Values estimated by a neural network for materials that may not exist

According to ML-r²SCAN+rVV10, orthorhombic Bi$_3$Te$_4$ (Cmmm) has a C11 of 66 GPa. At the ML-r2SCAN level, Pt8Ni4Sc2MgLa (No. 150) shows a reflectance at 550 nm of 57.0 %. At the ML-r²SCAN+U level, trigonal CeCuGeO$_5$ (P3m1) shows a relative change in magnetic moment per unit volumetric strain, (dM/M)/(dV/V) of 0.19. At the ML-r2SCAN level, monoclinic Ba$_8$Cu$_6$N$_7$ (C2/c) shows a sound velocity v$_T$ (shear mode) of 1.94 km s⁻¹. At the ML-r2SCAN level, FeRhAlGe (F-43m) shows an interband imaginary permittivity ε″ at 1 eV of 29.1. At the ML-r²SCAN shifted to the HSE06 gap level, tetragonal Ga$_3$Sn$_5$F$_{19}$ (I4cm) shows a direct absorption edge (α = 10 μm⁻¹) of 5.40 eV. According to ML-r2SCAN, tetragonal Th$_2$MnFeCo$_2$Si$_4$ (P$\bar{4}$m2) has a V/N of 16.0 Å³/atom. At the ML-r2SCAN level, Y2FeCuGe (P4/mmm) shows a θ$_{CW}$ of 389 K.